formula, space group, functional, remark, predicted energy band gap [eV]
Ce2S3SeZr, "R3m, no. 160", ML-r2SCAN, -, 0.00
Be2Mo2BN5, R3m, ML-r2SCAN, -, 1.35
La6CrSb3PdS4, R-3m, ML-r2SCAN+rVV10, -, 0.00
Ag4CaSb2, "R-3m, no. 166", ML-r2SCAN, -, 0.00
Ba2CaNa12O22W3, "C2/m, no. 12", ML-r2SCAN, -, 2.50
SrNb2O6, P-3m1, ML-r2SCAN, -, 3.93
GaMnPd2, "I4/mmm, no. 139", ML-r2SCAN, -, 0.00
Ba3O9PdSn2, "P-1, no. 2", ML-r2SCAN, -, 0.92
Bi2In7, "Cmcm, no. 63", ML-r2SCAN, -, 0.00
ordered Mg1.5Zn1.5Au, "Cmcm, no. 63", ML-r2SCAN, -, 0.00
Ca2O11Sr2Ti4, "Pmm2, no. 25", ML-r2SCAN, -, 0.00
RbNp2O6, R-3m, ML-r2SCAN, -, 0.35
Pt2RhS6, C2/m, ML-r2SCAN+rVV10, -, 0.00
Mo2PdS8W, "I4/mmm, no. 139", ML-optB86b-vdW, -, 0.00
AsSnTe, "P-3m1, no. 164", ML-r2SCAN+rVV10, -, 0.00
Fe2In9Ir6La2Rh5, "P4/mmm, no. 123", ML-r2SCAN, -, 0.00
Sn4Mn2Ta2O11F, P42/mmc, ML-r2SCAN, -, 1.39
Ba12InPt5, "C2, no. 5", ML-r2SCAN+rVV10, -, 0.00
Cu2FeO, "Pmmn, no. 59", ML-r2SCAN, -, 0.00
MnFe6CoRhPt, P4mm, ML-r2SCAN, -, 0.00
NdTi63, "Fmm2, no. 42", ML-r2SCAN, 4f levels left out, 0.00
YScMgCo, P4mm, ML-r2SCAN, -, 0.00
FeInPd2Zn, "C2/m, no. 12", ML-r2SCAN, -, 0.00
As2S6Ta9, "P-62m, no. 189", ML-r2SCAN, -, 0.00